MgSc2Te4 (space group P-3m1) by ML-HSE06 -> predicted energy band gap 1.2 eV